Every entry in this file is a machine-learned estimate of what the listed functional would return, not a calculated or measured result. Some random noise has been added.

The short answer is that the estimated HSE06 association energy for neutral defects (positive means attraction) for the bismuth-beryllium pair (Bi_Cd–Be_Cd) in zinc-blende CdTe is 0.1 eV.
As for Zn on Si's site next to interstitial Ti in diamond cubic Si (Fd-3m), the binding energy (positive if they attract) (between neutral defects) with estimated HSE06 comes out at 2.23 eV.
For B-ended VB2(0001) (aluminium diboride type) coated with Ir(111), with S at a coverage of 3/4 ML at the boundary (remark: not checked against measurements), the estimated r²SCAN impurity-modified work of separation is about 0.8 J/m².
In estimated HSE06, the binding energy (positive if they attract) (between neutral defects) associated with the Sn–S complex (Sn_B–S_N) in zinc-blende BN is -0.6 eV.
Within estimated r²SCAN, the segregation energy per atom (most stable interface position minus a position inside the semiconductor) for C at an interstitial site placed at the WB2-on-Si(111) interface (remark: an idealized interface) comes to -2.7 eV.
Property: complex binding energy for neutral defects (positive if bound); system: nitrogen-site selenium next to boron-site tin in h-BN (No. 194); estimated HSE06 value: 3.1 eV.
In estimated HSE06, the E_bind (energy released on pairing) for neutral defects associated with a Naᵢ-Znᵢ pair in AlN is 2.0 eV.
What does estimated HSE06 give for the binding energy (positive if they attract) (between neutral defects) of substitutional selenium paired with a hafnium interstitial defect (Se_Si–Hf_i) in silicon? about 0.9 eV.
The value we adopt for the estimated HSE06 E_bind for neutral pair from neutral constituents (energy cost of separating the pair) of an interstitial sulfur atom paired with arsenic-site tellurium (S_i–Te_As) in B3 AlAs is about 1.2 eV.
Using estimated r²SCAN, we find that the relaxed separation energy per unit area for the interface between TiN(001) and NbB(010) (CrB type) containing a sheet density of 9.6e14 F atoms per cm² (remark: not checked against measurements) is 0.74 J/m².
For an overlayer of TiN(001) on TaN(110) (rock salt structure) with Cr at 0.62 monolayer coverage at the buried interface (remark: this method has passed no lab check, and failed one on pairs that react), the relaxed interfacial work of separation expected from estimated r2SCAN+rVV10 is 3.38 J/m².
The estimated r²SCAN data give the work of separation after relaxation for an interface holding S at a dose of 5.7e14 cm^-2 between Cu(001) and V2O5(001) (shcherbinaite type) (remark: not checked against measurements) as 0.13 J/m².
For the Pt–P complex (Pt$_{i}$–P$_{O}$) in rhombohedral LaAlO$_3$, the binding energy E$_b$ (energy cost of separating the pair) for neutral pair from neutral constituents expected from estimated HSE06 is 4.8 eV.
